Pr₁₀C₄Rb₁₅ (P2/m) / ML-r²SCAN+rVV10 / Fermi-surface rms average of vF: 1.99 ×10⁵ m/s
Sr₁₀Sn₆F (I4̄2m) / ML-r2SCAN / Fermi-surface rms average of vF: 1.44 ×10⁵ m/s
La6Ni2Y (Immm) / ML-r2SCAN / Fermi-surface rms average of vF: 2.09 ×10⁵ m/s
Cr₂NiRu (P4/mmm) / ML-r2SCAN / Fermi-surface rms average of vF: 4.08 ×10⁵ m/s
YHfAgGe₂ (P3m1) / ML-r2SCAN / Fermi-surface rms average of vF: 4.04 ×10⁵ m/s
Dy7Y8Ga16Fe (Amm2) / ML-r2SCAN / Fermi-surface rms average of vF: 2.51 ×10⁵ m/s
Pd8Ga2Al (Immm) / ML-r2SCAN / Fermi-surface rms average of vF: 6.50 ×10⁵ m/s
V14Fe2MoRh2 (Ibam) / ML-r2SCAN / Fermi-surface rms average of vF: 3.25 ×10⁵ m/s
VMnRu₄ (Pmmm) / ML-r2SCAN / Fermi-surface rms average of vF: 3.31 ×10⁵ m/s
La5Ag2In2 (Cmce) / ML-r2SCAN / Fermi-surface rms average of vF: 2.03 ×10⁵ m/s
BaY₃Au₂ (C2/m) / ML-r2SCAN / Fermi-surface rms average of vF: 2.37 ×10⁵ m/s
ordered Ti₀.₅Zr₀.₅Co (Fm3̄m) / ML-r2SCAN / Fermi-surface rms average of vF: 4.80 ×10⁵ m/s
Rh2Pd9Cu (P4/mmm) / ML-r2SCAN / Fermi-surface rms average of vF: 3.44 ×10⁵ m/s
Y₂CaZn₂ (P4/mbm) / ML-r2SCAN / Fermi-surface rms average of vF: 3.03 ×10⁵ m/s
Hf₃Zr₃TiNb₉Sb₈ (P3̄m1) / ML-r2SCAN / Fermi-surface rms average of vF: 2.97 ×10⁵ m/s
Y₂Cu₃Zn₅ (Imm2) / ML-r2SCAN / Fermi-surface rms average of vF: 5.38 ×10⁵ m/s
Zn₂TaRh₅B₂ (P4/mbm) / ML-r2SCAN / Fermi-surface rms average of vF: 4.12 ×10⁵ m/s
AgTe₆MoPtRh (P3̄) / ML-r2SCAN / Fermi-surface rms average of vF: 2.89 ×10⁵ m/s
Au₃Pt₂Zn₃ (P6̄2m) / ML-r2SCAN / Fermi-surface rms average of vF: 9.5 ×10⁵ m/s
Sr₁₈Al₁₅CrMo₂ (Cmmm) / ML-r2SCAN / Fermi-surface rms average of vF: 2.46 ×10⁵ m/s
Mg₄Ge (I4/m) / ML-r2SCAN / Fermi-surface rms average of vF: 9.7 ×10⁵ m/s
VAsSe (P3̄m1) / ML-r²SCAN+rVV10 / Fermi-surface rms average of vF: 2.69 ×10⁵ m/s
CaYMn₂As₂ (P3̄m1) / ML-r2SCAN / Fermi-surface rms average of vF: 2.98 ×10⁵ m/s
Gd₅CoPb₃ (Pbam) / ML-r2SCAN / Fermi-surface rms average of vF: 2.63 ×10⁵ m/s